Estimates from a network trained on simulations for possibly hypothetical materials (not first-principles results).

RbBa2GdSn12S16 (space group P1) was studied in ML-r2SCAN, where its ΔH<sub>f</sub> equals -0.9 eV per atom.

Within ML-r2SCAN+rVV10, U10Tl6Sn25Te4 (space group P4/nmm) is found to have a ΔH<sub>f</sub> of -0.3 eV per atom.

Within ML-r2SCAN, W<sub>2</sub>Pd<sub>10</sub>Sn<sub>3</sub> (space group C2/m) is found to have a ΔH<sub>f</sub> of -0.2 eV per atom.

Within ML-r2SCAN+rVV10, AuNaSe<sub>2</sub> (space group C2/m) is found to have a ΔH<sub>f</sub> of -0.6 eV per atom.

Ni<sub>2</sub>Sb (space group C2/m) was studied in ML-r2SCAN, where its ΔH<sub>f</sub> equals -0.1 eV per atom.

Within ML-PBEsol, CaSnP4O12 (space group C2/c) is found to have a ΔH<sub>f</sub> of -2.3 eV per atom.

Within ML-r2SCAN, Ba2Mn3Sn4Pd2Rh4 (space group P-4m2) is found to have a ΔH<sub>f</sub> of -0.6 eV per atom.

Within ML-r2SCAN+rVV10, RbNa2Sc3TiO8 (space group P63/mmc) is found to have a ΔH<sub>f</sub> of -3.2 eV per atom.